Throughout this document, values are a machine-learned model's estimates of what the named functional would produce, not calculations or measurements. Some random noise has been added.

In ML-estimated HSE06, the binding energy associated with a complex of Sr occupying one Ge site and one Sr atom in place of a host Ge atom at nearest-neighbour separation in Ge (remark: all defects neutral) is 2.3 eV.
The segregation energy (best interface site versus semiconductor bulk, negative values favour pile-up) obtained with ML-estimated r2SCAN for the P-on-Si substitution at the junction of SrSi (relaxed from COD 1538529) and Si(110) (remark: an idealized interface) is -1.4 eV.
For reference, the ML-estimated r2SCAN interface segregation energy (lowest-energy interface site minus semiconductor bulk site) for an interstitial H atom at the HfGe2 (C49)/Si(110) interface (remark: an idealized interface) is about -0.9 eV.
As for an interface holding 7.7 atoms/nm² of H between Cu(111) and N-ended TaN(0001) (tungsten carbide structure) (remark: not checked against measurements), the work of adhesion (energy per area to part the interface into relaxed surfaces, leaving the impurity where the energy is lower) with ML-estimated r2SCAN comes out at 0.4 J/m².
For an extra Ru atom between lattice sites at the interface between amorphous Si0.9Ge0.1O2 and Si(001) (remark: an idealized interface; a learned potential made the glass), the ML-estimated r2SCAN dopant segregation energy (best interface site relative to the semiconductor interior, negative if the interface is preferred) is -0.6 eV.
The ML-estimated r2SCAN bulk-to-interface transfer energy (dopant energy at the best interface site minus that in the semiconductor) for a single Au interstitial in the interfacial region of amorphous Al2Mg2O5/Si(001) (remark: an idealized interface; a learned potential made the glass) is -2.36 eV.
